These calculated values have been blurred a little, so none is exact

We ran approximate r2SCAN on mobile interstitial Au in the +1 charge state in θ-Al2O3 and found that its rate-limiting migration barrier (along [0 1 0]) is 0.55 eV.
We ran approximate r2SCAN on interstitial Al atoms carrying total charge +3 in ZnS (zinc-blende) (remark: In r2SCAN a form with the displaced host atom further from the guest, or the host further rearranged, lies up to 0.3 eV below the lowest compact form) and found that its energy barrier for diffusion (excluding formation) (in all three dimensions) is 1.74 eV.